Estimates for ideal, clean interfaces

ML-estimated r2SCAN+rVV10 predicts that orthorhombic NbB(010) covered by hexagonal MoP(10-11) has an interface separation energy of 4.4 J/m^2.
ML-estimated r2SCAN+rVV10 gives P63/mmc Mg(10-10) on P63/mmc Ti2GaN(10-11) an interface separation energy of 1.8 J/m^2.
ML-estimated r2SCAN+rVV10 predicts that cubic NaCl(110) covered by cubic SrF2(110) has an interface separation energy of 0.7 J/m^2.
ML-estimated r2SCAN+rVV10 predicts that CsCl-type TiTc(100) covered by tetragonal MoO2(001) has an interface separation energy of 3.4 J/m^2.
ML-estimated r2SCAN+rVV10 gives hexagonal ZnS(10-10) [4H polytype] covered by body-centered cubic Mo(100) (remark: this method failed a lab check: work of separation) an interface separation energy of 2.2 J/m^2.
ML-estimated r2SCAN+rVV10 predicts that tetragonal InGaP2(100) [zincblende (110)] covered by orthorhombic ScGe2(021) (remark: this method failed a lab check: work of separation) has an interface separation energy of 1.5 J/m^2.
ML-estimated r2SCAN+rVV10 gives Cu3Au-type HfIr3(111) covered by cubic NdB6(111) an interface separation energy of 4.4 J/m^2.
ML-estimated r2SCAN+rVV10 predicts that cubic CdF2(110) covered by B2 HoHg(100) (remark: this method failed a lab check: work of separation) has an interface separation energy of 3.6 J/m^2.
ML-estimated r2SCAN+rVV10 gives I4/mmm VNi3(001) on Fm-3m Rb2PtCl6(111) (remark: this method failed a lab check: work of separation) an interface separation energy of 1.3 J/m^2.
ML-estimated r2SCAN+rVV10 gives tetragonal MgF2(100) covered by rhombohedral KLaS2(10-14) an interface separation energy of 0.4 J/m^2.
ML-estimated r2SCAN+rVV10 gives cubic NaF(100) covered by tetragonal Sr4P2O(001) an interface separation energy of 0.5 J/m^2.
ML-estimated r2SCAN+rVV10 predicts that cubic CdTe(100) covered by hexagonal TiSe(10-10) (remark: this method failed a lab check: work of separation) has an interface separation energy of 1.1 J/m^2.
ML-estimated r2SCAN+rVV10 predicts that cubic MgPd(110) covered by cubic CoSi2(110) has an interface separation energy of 2.8 J/m^2.
ML-estimated r2SCAN+rVV10 predicts that AlB2-type YbSi2(11-20) covered by TiSi2(010) (Fddd) has an interface separation energy of 1.8 J/m^2.
ML-estimated r2SCAN+rVV10 predicts that the CrB-structured YSi(010)/Fe(110) interface (remark: this method has passed no lab check, and failed one on pairs that react) has a work of interfacial separation per unit area of 2.7 J/m^2.
ML-estimated r2SCAN+rVV10 gives hexagonal Cr2AlC(10-10) covered by hexagonal Tc(10-10) an interface separation energy of 3.6 J/m^2.